Estimated by a model fitted to DFT

Formula  Functional  Remark  Result
Pm-3m LaPb3(111) on R-3m GaGeTe(0001)  ML-r2SCAN+rVV10  this method failed a lab check: work of separation  work of separation (WoS) 0.46 J m⁻²
I41/amd WB(112) on Fm-3m Co(100)  ML-r2SCAN+rVV10  -  work of separation (WoS) 4.84 J m⁻²
Ce(001) bonded to W₂C(111)  ML-r2SCAN+rVV10  this method has passed no lab check, and failed one on pairs that react  interfacial cleavage energy 3.72 J m⁻²
Pm-3m MgPd(111) on Pm-3m TiIr3(110)  ML-r2SCAN+rVV10  -  work of separation (WoS) 3.92 J m⁻²
CaHI(001) grown on MgSb₂O₆(001)  ML-r2SCAN+rVV10  -  work of separation (WoS) 0.35 J m⁻²
LuMg(110) grown on PrHg(111)  ML-r2SCAN+rVV10  -  work of separation (WoS) 1.86 J m⁻²
Pmc21 AlGaN2(100) [wurtzite (11-20)] on 4H SiC(11-20)  ML-r2SCAN+rVV10  -  work of separation (WoS) 4.7 J m⁻²
Nb₃Se₄(112̄0) grown on RbDyO₂(0001)  ML-r2SCAN+rVV10  this method failed a lab check: work of separation  work of separation (WoS) 0.52 J m⁻²
VNi₃(101) grown on NdNbO₄(010)  ML-r2SCAN+rVV10  this method failed a lab check: work of separation  work of separation (WoS) 2.07 J m⁻²
CuS₂(100) grown on YSe(100)  ML-r2SCAN+rVV10  -  work of separation (WoS) 2.02 J m⁻²
WB(001) grown on HoMg(100)  ML-r2SCAN+rVV10  -  work of separation (WoS) 3.42 J m⁻²
Mo₃Si(100) grown on V(100)  ML-r2SCAN+rVV10  -  work of separation (WoS) 5.09 J m⁻²
P21/c Pd7Se2(100) on C2/c Ta2O5(100)  ML-r2SCAN+rVV10  this method failed a lab check: work of separation  work of separation (WoS) 0.84 J m⁻²
Ca(111) bonded to HfSi₂(101)  ML-r2SCAN+rVV10  this method has passed no lab check, and failed one on pairs that react  interfacial cleavage energy 2.01 J m⁻²
Cr₃C₂(101) grown on Mo(110)  ML-r2SCAN+rVV10  -  work of separation (WoS) 5.51 J m⁻²
TmMg(100) grown on Rh(111)  ML-r2SCAN+rVV10  -  work of separation (WoS) 4.45 J m⁻²
NbTe₂(201̄) grown on FeP₂(010)  ML-r2SCAN+rVV10  this method failed a lab check: work of separation  work of separation (WoS) 0.54 J m⁻²
Ta(110) bonded to Ta-ended tungsten carbide-structured TaN(101̄2)  ML-r2SCAN+rVV10  this method has passed no lab check, and failed one on pairs that react  interfacial cleavage energy 4.18 J m⁻²
Ir(100) grown on AgCuS(100)  ML-r2SCAN+rVV10  this method failed a lab check: work of separation  work of separation (WoS) 2.78 J m⁻²
Ti₃SiC₂(0001) grown on FePt(101)  ML-r2SCAN+rVV10  -  work of separation (WoS) 4.68 J m⁻²
RuAl(110) grown on cubic ZrO₂(111)  ML-r2SCAN+rVV10  this method failed a lab check: work of separation  work of separation (WoS) 1.52 J m⁻²
AgScO₂(011̄2) grown on KBr(110)  ML-r2SCAN+rVV10  -  work of separation (WoS) 0.73 J m⁻²
ZrTe₃(001) grown on SrSnO₃(001)  ML-r2SCAN+rVV10  this method failed a lab check: work of separation  work of separation (WoS) 0.4 J m⁻²
cubic TaN(100) grown on LiO(0001)  ML-r2SCAN+rVV10  this method failed a lab check: work of separation  work of separation (WoS) 2.06 J m⁻²
YAg(110) grown on Cu(111)  ML-r2SCAN+rVV10  -  work of separation (WoS) 2.76 J m⁻²
I4/mmm NbPd3(101) on P4/mmm FePd(101)  ML-r2SCAN+rVV10  -  work of separation (WoS) 3.95 J m⁻²
ZrSiS(001) grown on InNbO₄(010)  ML-r2SCAN+rVV10  this method failed a lab check: work of separation  work of separation (WoS) 1.13 J m⁻²
TmTl(110) grown on FeGa₃(101)  ML-r2SCAN+rVV10  this method failed a lab check: work of separation  work of separation (WoS) 2.31 J m⁻²
Pt₂Si₃(0001) grown on NiGe(011)  ML-r2SCAN+rVV10  -  work of separation (WoS) 2.12 J m⁻²
Ru(101̄1) grown on Ca₄Bi₂O(001)  ML-r2SCAN+rVV10  this method failed a lab check: work of separation  work of separation (WoS) 1.89 J m⁻²
Co(0001) bonded to MoO₂(1̄01)  ML-r2SCAN+rVV10  this method has passed no lab check, and failed one on pairs that react  interfacial cleavage energy 1.96 J m⁻²
R-3m B13C2(01-15) on P4/mmm TiAlN2(001) [rock salt (100)]  ML-r2SCAN+rVV10  -  work of separation (WoS) 2.83 J m⁻²